- MgAu₂Cu in Pmc2₁, no. 26, (010) surface plane: ML-r2SCAN+rVV10 surface formation energy 1.29 J m⁻²
- Rh3Zn4 in I4/mmm, (105) surface: ML-r2SCAN meta-GGA surface formation energy 1.67 J m⁻²
- Ag₂OF in Pnna, no. 52, (010) surface plane: ML-r2SCAN+rVV10 surface formation energy 0.71 J m⁻²
- FeCo₂B in Fm3̄m, no. 225, (100) surface plane: ML-r2SCAN+rVV10 surface formation energy 3.07 J m⁻²
- Sr₂BiF₈ in Immm, no. 71, (130) surface plane: ML-r2SCAN meta-GGA surface formation energy 0.39 J m⁻²
- OsPt₁₅Si₈ in F4̄3m, no. 216, (100) surface plane: ML-r2SCAN meta-GGA surface formation energy 1.70 J m⁻²
- NaMgVO₄ in Imma, no. 74, (100) surface plane: ML-r2SCAN meta-GGA surface formation energy 0.90 J m⁻²
- BaAu3Al in Immm, (013) surface: ML-r2SCAN meta-GGA surface formation energy 0.70 J m⁻²